monolayer h-BN on In(101) was studied in ML-r²SCAN+rVV10, where its ideal work of separation (unrelaxed) equals 0.30 J m-2.

Within ML-r²SCAN+rVV10 with HSE06 band edges, Br vacancy in UWBr4O4 (Pnna) (in the growth that favours it most) (remark: further charges may be stable) is found to have a formation energy with the Fermi level at midgap of 0.34 eV.

orthorhombic Sm$_{9}$Th$_{3}$Fe$_{8}$Ge$_{28}$ (Cmmm, no. 65) was studied in ML-r²SCAN, where its G-modulus equals 57 GPa.

Within ML-r²SCAN, monoclinic Cu$_{2}$BeGeSe$_{3}$S (Cm, no. 8) is found to have a high-frequency dielectric constant of 9.8.